Predictions of a model fitted to DFT for known or invented materials (not first-principles results)

Within ML-r2SCAN+rVV10, a-W0.44B0.44Zn0.12O2.1 (remark: a learned potential made the glass) is found to have a volumetric mass density of 4.4 g/cm3.
Within ML-r2SCAN+rVV10, amorphous lanthanum aluminum oxynitride (Al/(La+Al) = 0.34, N/(N+O) = 0.49) (remark: a learned potential made the glass) is found to have a volumetric mass density of 5.5 g/cm3.
a-Co0.4Te0.29S0.31 was studied in ML-r2SCAN+rVV10 (remark: a learned potential made the glass), where its volumetric mass density equals 5.7 g/cm3.
Within ML-r2SCAN+rVV10, a-Ta0.81Ge0.1Ba0.09O2.32 (remark: a learned potential made the glass) is found to have a volumetric mass density of 7.1 g/cm3.
Within ML-r2SCAN+rVV10, a-W0.71La0.29O2.565 (remark: a learned potential made the glass) is found to have a volumetric mass density of 6.0 g/cm3.
amorphous Ti25S75 was studied in ML-r2SCAN+rVV10 (remark: a learned potential made the glass), where its volumetric mass density equals 2.8 g/cm3.
Within ML-r2SCAN+rVV10, a-Ta0.83Nb0.14Ti0.03O2.48 (remark: a learned potential made the glass) is found to have a volumetric mass density of 6.9 g/cm3.
Within ML-r2SCAN+rVV10, Ga0.65Sb0.35 metallic glass (remark: a learned potential made the glass) is found to have a volumetric mass density of 5.8 g/cm3.
amorphous Hf68La16Sc16 oxide was studied in ML-r2SCAN+rVV10 (remark: a learned potential made the glass), where its volumetric mass density equals 8.1 g/cm3.
Within ML-r2SCAN+rVV10, a-Ga0.51Mg0.3Zr0.19O1.445 (remark: a learned potential made the glass) is found to have a volumetric mass density of 4.7 g/cm3.
Within ML-r2SCAN+rVV10, a-Ta0.22Sb0.25Se0.53 (remark: a learned potential made the glass) is found to have a volumetric mass density of 6.7 g/cm3.
Within ML-r2SCAN+rVV10, a-In0.55Zn0.25Sn0.2O1.48 (remark: a learned potential made the glass) is found to have a volumetric mass density of 6.6 g/cm3.
Ni0.58Fe0.26B0.16 metallic glass was studied in ML-r2SCAN (remark: a learned potential made the glass), where its volumetric mass density equals 8.2 g/cm3.
Within ML-r2SCAN+rVV10, amorphous Al51Se29Zn20 oxide (remark: a learned potential made the glass) is found to have a volumetric mass density of 4.0 g/cm3.
amorphous Zr72Al18W10 oxynitride with 50% N was studied in ML-r2SCAN+rVV10 (remark: a learned potential made the glass), where its volumetric mass density equals 5.6 g/cm3.
amorphous In48Al33Sn19 oxide was studied in ML-r2SCAN+rVV10 (remark: a learned potential made the glass), where its volumetric mass density equals 5.8 g/cm3.
Within ML-r2SCAN, amorphous Ti69Zn31 (remark: a learned potential made the glass) is found to have a volumetric mass density of 5.4 g/cm3.
a-Ga0.2Ge0.07As0.16Se0.57 was studied in ML-r2SCAN+rVV10 (remark: a learned potential made the glass), where its volumetric mass density equals 4.6 g/cm3.
Within ML-r2SCAN+rVV10, a-Sn0.62Zn0.15W0.14In0.09O1.945 (remark: a learned potential made the glass) is found to have a volumetric mass density of 6.6 g/cm3.
a-Ta0.36Ti0.34Ge0.3O2.18 was studied in ML-r2SCAN+rVV10 (remark: a learned potential made the glass), where its volumetric mass density equals 5.4 g/cm3.
a-Hf0.6Al0.26Ti0.14O1.87 was studied in ML-r2SCAN+rVV10 (remark: a learned potential made the glass), where its volumetric mass density equals 7.5 g/cm3.
Within ML-r2SCAN+rVV10, a-Ta0.58Ti0.29Nb0.13O2.355 (remark: a learned potential made the glass) is found to have a volumetric mass density of 6.3 g/cm3.
a-Ga0.42Sn0.1As0.48 was studied in ML-r2SCAN+rVV10 (remark: a learned potential made the glass), where its volumetric mass density equals 5.4 g/cm3.
amorphous silicon calcium oxynitride (Ca/(Si+Ca) = 0.07, N/(N+O) = 0.39) was studied in ML-r2SCAN+rVV10 (remark: a learned potential made the glass), where its volumetric mass density equals 2.6 g/cm3.
Within ML-r2SCAN+rVV10, a-Zn0.67Mg0.19Ga0.14O1.07 (remark: a learned potential made the glass) is found to have a volumetric mass density of 5.0 g/cm3.
Within ML-r2SCAN, a-Ta0.61Nb0.09B0.28N0.02 (remark: a learned potential made the glass) is found to have a volumetric mass density of 13.9 g/cm3.
a-Hf0.7Ga0.15Al0.08Ta0.07O1.92 was studied in ML-r2SCAN+rVV10 (remark: a learned potential made the glass), where its volumetric mass density equals 8.5 g/cm3.
Within ML-r2SCAN+rVV10, a-Ga0.39In0.14Se0.47 (remark: a learned potential made the glass) is found to have a volumetric mass density of 5.2 g/cm3.
Hf0.69Si0.24P0.07 metallic glass was studied in ML-r2SCAN (remark: a learned potential made the glass), where its volumetric mass density equals 11.8 g/cm3.
Within ML-r2SCAN+rVV10, a-Sn0.26Ga0.24Se0.5 (remark: a learned potential made the glass) is found to have a volumetric mass density of 5.2 g/cm3.
Within ML-r2SCAN+rVV10, a-Ba0.4As0.24Te0.36 (remark: a learned potential made the glass) is found to have a volumetric mass density of 5.2 g/cm3.
amorphous lanthanum zirconium oxynitride (Zr/(La+Zr) = 0.33, N/(N+O) = 0.3) was studied in ML-r2SCAN+rVV10 (remark: a learned potential made the glass), where its volumetric mass density equals 5.9 g/cm3.